Machine-learning estimates, not calculations

ML-DFT (r2SCAN) gives Ta migration by the interstitial mechanism in GaP (F-43m) (zinc-blende, charge +5) a migration barrier of 2.58 eV.
estimated DFT (r2SCAN) gives interstitial Cr diffusion in β-gallium oxide (C2/m, #12) (q=+2) a migration barrier of 0.63 eV.
ML-hybrid DFT (HSE06) gives As migration by the vacancy mechanism in SnO (P4/nmm) (tetragonal, on O's site, paired with a vacancy of O, charge +1) a migration barrier of 1.76 eV.
estimated DFT (r2SCAN) predicts that Co migration by the interstitial mechanism in GaN (P63mc) (wurtzite, charge +3) has a migration barrier of 2.2 eV.